Rough figures, taken from calculations and perturbed at random

crystal; space group; system; theory; remark; result
monoclinic ZrO2; -; Ge on Zr's site next to a vacancy of Zr; approximate HSE06; "Ge_Zr–v_Zr(-6) may not be converged; v_Zr can rearrange into a lower defect"; energy gain upon Ge_Zr(-2) + v_Zr(-4) → Ge_Zr–v_Zr(-6) -0.64 eV
monoclinic HfO2; -; Sn_Hf-N_i complex; approximate HSE06; N_i can rearrange into a lower defect; energy released by the reaction Sn_Hf(0) + N_i(+2) → Sn_Hf–N_i(+2) -0.11 eV
Si-I; -; Pt_Si-C_i complex; approximate HSE06; Pt_Si–C_i can rearrange into a lower defect; binding energy of the pair in charge state +1 1.6 eV
rhombohedral LaAlO3; -; nearest-neighbor pair of a missing Al atom and a Ca_La substitution; approximate HSE06; "the host may rearrange around Ca_La–v_Al(+1); a lower state of Ca_La–v_Al(+1) may be missing; the host may rearrange around v_Al(+2); a lower state of v_Al(+2) may be missing"; complex binding energy for total charge +1 1.65 eV
c-BN; -; Be_B-O_N complex; approximate HSE06; -; binding energy of the complex formed via Be_B(-1) + O_N(+1) → Be_B–O_N(0) 1.54 eV
4H-SiC; P63mc; single P atom replacing Si directly beside the C interstitial; approximate HSE06; -; binding energy with the Fermi level at the valence band's top -1 eV
theta-Al2O3; C2/m; nearest-neighbor pair of a vacant O site and a Si_Al substitution; approximate HSE06; "Si_Al–v_O(-4) can rearrange into a lower defect; some electrons of Si_Al–v_O(-4) may be the host's own; Si_Al–v_O(-4) may not be converged"; fixed-charge binding energy for Si_Al(-1) + v_O(-1) + 2 e⁻ → Si_Al–v_O(-4) 1.75 eV
alpha-quartz SiO2; -; Mg_Si-F_i pair; approximate HSE06; "Mg_Si–F_i(0) can rearrange into a lower defect; Mg_Si–F_i can rearrange into a lower defect; the host may rearrange around Mg_Si(0); F_i can rearrange into a lower defect"; binding energy with pair and constituents neutral 1.29 eV
wurtzite GaN; -; 1NN complex of the N monovacancy with In substituting for Ga; approximate HSE06; -; complex binding energy, In_Ga(0) + v_N(+3) → In_Ga–v_N(+3) -0.2 eV
wurtzite AlN; P63mc; B_Al-Li_Al complex; approximate HSE06; the host may rearrange around B_Al–Li_Al(+1); binding energy of the +1 complex 0.65 eV
wurtzite ZnO; P63mc; vacancy of Zn next to a vacancy of Zn; approximate HSE06; the host may rearrange around v_Zn–v_Zn(0); neutral-state association energy 1.36 eV
Hf0.5Zr0.5O2 in hafnia's polar orthorhombic form, with Hf and Zr in alternate (001) planes; -; La_Hf-Sr_Hf pair; approximate HSE06; -; binding energy (positive if they attract) (La_Hf(-1) + Sr_Hf(-2) → La_Hf–Sr_Hf(-3)) -0.05 eV
bulk 2H-WS2; -; Cl in place of one S atom next to substitutional Re on the W sublattice; approximate HSE06; the donor level of Re_W is probably too deep; binding energy for Cl_S(+1) + Re_W(0) → Cl_S–Re_W(+1) 0.71 eV
litharge-type SnO; -; K-on-Sn substitution directly beside K occupying one Sn site; approximate HSE06; -; Fermi-level-dependent binding energy at the conduction band's bottom -0.19 eV
crystalline InGaZnO4, with Ga and Zn ordered in rows; -; Al-on-Zn substitution immediately neighbouring the Ga vacancy; approximate HSE06; "the host may rearrange around Al_Zn–v_Ga(+1); Al_Zn–v_Ga can rearrange into a lower defect; the host may rearrange around v_Ga(0); v_Ga can rearrange into a lower defect"; binding energy associated with Al_Zn(+1) + v_Ga(0) → Al_Zn–v_Ga(+1) 0.98 eV
tetragonal SrTiO3; -; 1NN complex of one Na atom in place of a host Sr atom with the Na_Sr substitutional defect; approximate HSE06; "sensitive to the host's soft mode; the perfect host can distort, which the reference lacks"; binding energy (positive if they attract) (Na_Sr(-1) + Na_Sr(-1) → Na_Sr–Na_Sr(-2)) -0.43 eV
bixbyite Y2O3; -; Hf_Y-O_i complex; approximate HSE06; -; charge-neutral pair binding energy 2.63 eV
zinc-blende InP; -; nearest-neighbour configuration of a single Se atom replacing P and the V_In defect; approximate HSE06; "Se_P–v_In(+1) can rearrange into a lower defect; Se_P–v_In can rearrange into a lower defect; v_In(0) can rearrange into a lower defect; the host may rearrange around v_In(0); v_In can rearrange into a lower defect"; defect-pair binding energy for Se_P(+1) + v_In(0) → Se_P–v_In(+1) 0.36 eV
germanium; -; Bi on Ge's site next to In on Ge's site; approximate HSE06; -; pair binding energy (Bi_Ge(+1) + In_Ge(-1) → Bi_Ge–In_Ge(0)) 0.41 eV
zinc-blende GaAs; F-43m; nearest-neighbour configuration of H at an interstitial site and substitutional N on the As site; approximate HSE06; -; binding energy for all-neutral constituents 1.88 eV
hexagonal La2O3; -; single N atom replacing O paired with substitutional Sr on the La site at nearest-neighbour distance; approximate HSE06; "the host may rearrange around N_O–Sr_La(+2); the host may rearrange around N_O(+3); N_O(+3) may not be converged"; energy gain upon N_O(+3) + Sr_La(-1) → N_O–Sr_La(+2) 0.69 eV
CuAu-type InGaAs2; -; single Be atom replacing Ga adjacent to a single In vacancy, an ordered alloy; approximate HSE06; "Be_Ga–v_In can rearrange into a lower defect; v_In can rearrange into a lower defect"; complex binding energy, Be_Ga(-1) + v_In(-1) → Be_Ga–v_In(-2) -0.18 eV
C; Fd-3m; O on C's site next to Sn on C's site; approximate HSE06; -; binding energy in the neutral charge state 3.61 eV
hafnon, HfSiO4; -; nearest-neighbor pair of an yttrium atom occupying a hafnium site and titanium substituting for hafnium; approximate HSE06; -; energy lowering upon pairing, Ti_Hf(0) + Y_Hf(-1) → Ti_Hf–Y_Hf(-1) 0 eV